A fitted model's guesses

I4$_1$/a SrZnF$_4$(001) deposited on Pnma CaTiO$_3$(001) by ML-r²SCAN+rVV10 with HSE06 band edges → VBO (SrZnF$_4$ − CaTiO$_3$) -2.39 eV